Estimated by a model fitted to DFT

[ML-estimated r2SCAN+rVV10] rhombohedral CdCl2(0001)/rhombohedral GaF3(01-12): work of separation = 0.15 J/m²
[ML-estimated r2SCAN+rVV10] cubic Ir(110)/hexagonal PdTe(0001): work of separation = 3.34 J/m²
[ML-estimated r2SCAN+rVV10] Y(0001) on anatase-type TiO2(001) (remark: this method failed a lab check: a work of adhesion's change between two substrates): work of separation = 2.84 J/m²
[ML-estimated r2SCAN+rVV10] cubic BaSnO3(110)/rhombohedral InGaZnO4(11-20): work of separation = 1.53 J/m²
[ML-estimated r2SCAN+rVV10] P-4m2 CdZnTe2(112) [zincblende (110)] on Pm-3m Na3OCl(110): work of separation = 0.89 J/m²
[ML-estimated r2SCAN+rVV10] orthorhombic CuTe(001)/hexagonal Al5C3N(0001) (remark: this method failed a lab check: work of separation): work of separation = 0.33 J/m²
[ML-estimated r2SCAN+rVV10] Ni(111) on LaPO4(010) (remark: this method failed a lab check: a work of adhesion's change between two substrates): work of separation = 0.77 J/m²
[ML-estimated r2SCAN+rVV10] Pm-3m PdCu3(100) on Fm-3m CaS(100) (remark: this method failed a lab check: work of separation): work of separation = 1.13 J/m²
[ML-estimated r2SCAN+rVV10] hexagonal HfB2(10-11)/monoclinic TaAs2(10-1): work of separation = 1.97 J/m²
[ML-estimated r2SCAN+rVV10] tetragonal TaTe4(100)/cubic HfN(100): work of separation = 1.16 J/m²
[ML-estimated r2SCAN+rVV10] Heusler Co2MnSn(100)/pyrite-type PtAs2(100) (remark: this method failed a lab check: work of separation): work of separation = 3.19 J/m²
[ML-estimated r2SCAN+rVV10] Im-3m Li(110) on Amm2 KNbO3(010) (remark: this method failed a lab check: work of separation): work of separation = 1.62 J/m²